Approximate values: calculated results with some random noise added.

Next is the Ru(Br) alloy at 500 K, where approximate DFT-r2SCAN puts the free energy of grain boundary segregation at about -1.31 eV.
Note that the approximate DFT-r2SCAN free energy of grain boundary segregation for the Rh(Sc) alloy at 450 K is -0.58 eV.
Next is the Pd(Re) alloy at 450 K, where approximate DFT-r2SCAN puts the free energy of grain boundary segregation at -0.36 eV.
If you need the free energy of grain boundary segregation for Ti alloyed with K (T = 500 K), approximate DFT-r2SCAN gives -0.44 eV.
The entry for In in hcp Co at 600 K records the approximate DFT-r2SCAN free energy of grain boundary segregation as about -0.3 eV.
The free energy of grain boundary segregation that approximate DFT-r2SCAN assigns to the Rh(Ta) alloy at 550 K is -0.05 eV.
Approximate DFT-r2SCAN puts the free energy of grain boundary segregation for the Pd(Y) alloy at 750 K at about -0.2 eV.
Approximate DFT-r2SCAN | the Co(Zn) alloy at 550 K | free energy of grain boundary segregation | -0.06 eV
For the free energy of grain boundary segregation for the Ti(Sn) alloy at 600 K, the approximate DFT-r2SCAN value is about -0.4 eV.
